Machine-learning estimates (not simulated directly).

Compound & Method & Remark & Work of interfacial separation [J/m^2] \\
\hline
Al(110) [Fm$\bar{3}$m] on a Pr$_2$O$_2$Te(103) [I4/mmm] substrate, lattice match 2 & ML-r²SCAN+rVV10 & this method failed a lab check & 0.98 \\
Fd-3m MgAl2O4(100) on Fm-3m ZrO2(111) & ML-r²SCAN+rVV10 & this method failed a lab check & 2.42 \\
Pt$_2$B(10$\bar{1}$0) [P6$_3$/mmc] on a Ba$_3$MgNb$_2$O$_9$(01$\bar{1}$1) [P$\bar{3}$m1] substrate & ML-r²SCAN+rVV10 & this method failed a lab check & 1.59 \\
SrZrO$_3$(100) [Pm$\bar{3}$m] on a V$_2$B$_3$(010) [Cmcm] substrate & ML-r²SCAN+rVV10 & this method failed a lab check & 2.91 \\